Machine-learning estimates, not calculations

formula	system	method	result
monoclinic ZrO2	Zr vacancy directly beside the Se_O substitutional defect	surrogate HSE06	binding energy with the Fermi level at mid-gap 2.63 eV
zinc-blende CdTe	Hf on Cd's site next to interstitial Co	surrogate HSE06	binding energy for all-neutral constituents 0.26 eV
zinc-blende GaAs	single F atom replacing As and substitutional As on the Ga site on neighbouring sites	ML-estimated HSE06	energy gain upon As_Ga(+1) + F_As(+1) → As_Ga–F_As(+2) 1.53 eV
monoclinic Ga2O3	As substituting for O paired with a Zn_Ga substitution	ML-estimated HSE06	binding energy for As_O(0) + Zn_Ga(-1) → As_O–Zn_Ga(-1) 0.24 eV
cubic BAs	nearest-neighbour configuration of a single As vacancy and the Al-on-B substitution	surrogate HSE06	pair binding energy (Al_B(0) + v_As(-1) → Al_B–v_As(-1)) 1.45 eV
bixbyite In2O3	complex of phosphorus substituting for oxygen and tantalum on the indium site	estimated HSE06	energy released by the reaction P_O(+1) + Ta_In(+2) → P_O–Ta_In(+3) -0.4 eV
θ-Al2O3	Sc on Al's site next to Ta on Al's site	surrogate HSE06	binding energy (positive if they attract) (Sc_Al(0) + Ta_Al(+1) → Sc_Al–Ta_Al(+1)) 0.19 eV
zincite (ZnO)	Na-on-Zn substitution next to one P atom in place of a host O atom	ML-HSE06	binding energy of the +2 complex 2.25 eV